Surrogate-model predictions

At the ML-estimated r²SCAN+rVV10 level, cubic TbAs(100)/tetragonal Pd₄Se(110) shows an ideal work of separation of 2.4 J m-2.

According to ML-estimated r²SCAN+rVV10, tetragonal Ta₃B₂(110)/cubic ThGe(100) has an ideal work of separation of 3.14 J m-2.

At the ML-estimated r²SCAN+rVV10 level, P63/mcm Nb5N6(10-10) on Fm-3m Rh(100) shows an ideal work of separation of 4.67 J m-2.

At the ML-estimated r²SCAN+rVV10 level, tetragonal CuAlS₂(101)/rhombohedral B₆P(011̄2) shows an ideal work of separation of 1.93 J m-2.

According to ML-estimated r²SCAN+rVV10, cubic Ag(110)/cubic ZnSe(100) (remark: this method failed a lab check: work of separation) has an ideal work of separation of 1.07 J m-2.

According to ML-estimated r²SCAN+rVV10, Ag(111) deposited on Si-terminated W₅Si₃(110) (W5Si3 structure) (remark: this method has passed no lab check, and failed one on pairs that react) has an ideal work of separation of 2.07 J m-2.

According to ML-estimated r²SCAN+rVV10, cubic LaTe(100)/cubic NiO(100) (remark: this method failed a lab check: work of separation) has an ideal work of separation of 0.77 J m-2.

According to ML-estimated r²SCAN+rVV10, P42/mnm ZnF2(100) on I-42d CuAlS2(101) has an ideal work of separation of 1.28 J m-2.

At the ML-estimated r²SCAN+rVV10 level, orthorhombic Cu₃Sn(100)/monoclinic MoO₂(010) shows an ideal work of separation of 0.96 J m-2.

At the ML-estimated r²SCAN+rVV10 level, cubic ScPt₃(111)/orthorhombic Zn₂PN₃(100) (remark: this method failed a lab check: work of separation) shows an ideal work of separation of 1.9 J m-2.

At the ML-estimated r²SCAN+rVV10 level, hexagonal Ta₂GaC(0001)/hexagonal ZrB₂(0001) shows an ideal work of separation of 7.81 J m-2.

According to ML-estimated r²SCAN+rVV10, tetragonal MnPt(001)/cubic Al(100) has an ideal work of separation of 5.04 J m-2.

At the ML-estimated r²SCAN+rVV10 level, orthorhombic ScGe(001)/tetragonal La₂BiO₂(101) shows an ideal work of separation of 1.4 J m-2.

At the ML-estimated r²SCAN+rVV10 level, tetragonal AlGaAs₂(112) [zincblende (110)]/orthorhombic LaGaO₃(100) shows an ideal work of separation of 1.73 J m-2.

At the ML-estimated r²SCAN+rVV10 level, Ir(111) on Ta-ended Ta2N(0001) (ε-Fe2N structure) (remark: this method has passed no lab check, and failed one on pairs that react) shows an ideal work of separation of 6.78 J m-2.

According to ML-estimated r²SCAN+rVV10, P63/mmc Cr2AlC(0001) on I4/mmm NbPd3(101) has an ideal work of separation of 4.86 J m-2.